Estimates, from a fitted model

For each compound: ML-estimated Debye temperature [K]; ML-estimated linear thermal expansion coefficient [10⁻⁶/K]; ML-estimated volume per atom V₀ [Å³]
HgSc₂S₄ | 255 8.4 22
Ca₀.₉Mn₁.₁SiO₄ | 561 9.7 12.2
Pb₀.₆Sn₀.₂S₀.₈Te₀.₄ | 170 15.9 28
IrAs₀.₈P₀.₂ | 285 9.5 15.3
CrCo₈ | 476 12.8 11.3
CrAl₂ | 521 16.0 14.3
monoclinic TiSc₂S₄ (C2/m) | 414 11.3 19.5
Os₃Cd₃TaS₁₂ | 242 8.6 20
CeNiSrO₄ | 407 10.6 13.3
IrC6 | 544 5.0 9.3
TlHg₂Se₂ | 114 24.3 27
Yb₃S | 179 20.6 29
orthorhombic Mg₂BaSe₃ (Pnma) | 256 14.9 26
Sr₂CoSe₆Re | 195 15.3 23
Pt₃Ce₂SrAs₃ | 224 13.3 22
Sr2Y(CuO2)4 | 388 13.5 12.6
CaCu₁.₈₅Au₀.₀₁P₂ | 347 15.9 16.0
Eu₀.₉Ca₀.₁ | 123 30.6 46
Nb₀.₅₃Ru₁.₄₇ | 431 8.8 14.5
hexagonal Ce₀.₂Ho₀.₈SiAu (P6₃mc) | 274 12.1 19.9
Yb₂MgS₃.₂Se₀.₈ | 256 8.4 24
Sr0.5LaNiBi0.5O4 | 378 12.9 13.3
HfV2Al4 (I4/mmm) | 511 10.1 15.7
Sb₀.₉₅P₀.₀₅ | 206 13.1 30